formula, symmetry, method, remark, spin polarization of the current [%]
CuCa3O6, C2/m, ML-r²SCAN+U, -, -31
Rh₄Pd₄Ni₅, #87, ML-DFT-r2SCAN, -, 33
ZnNi₂Co, #47, ML-DFT-r2SCAN, -, 53
LaSc3Fe8, R3m, ML-DFT-r2SCAN, -, 43
AgRhNi, #129, ML-DFT-r2SCAN, -, 26
Sn₄Co₅Ge₄Sb₄, #31, ML-DFT-r2SCAN, -, 26
Ni₅BaSb₃, #63, ML-DFT-r2SCAN, -, 22
AgNi12Zn3, P4/mmm, ML-DFT-r2SCAN, -, 41
Ir₃Ho₂B₆, #65, ML-DFT-r2SCAN, 4f moments left out, 5
CuNiZn, #44, ML-DFT-r2SCAN, -, 31
Co₂MnTe₆, #12, ML-DFT-r2SCAN, -, 25
MnNiRhRu, F-43m, ML-DFT-r2SCAN, -, 11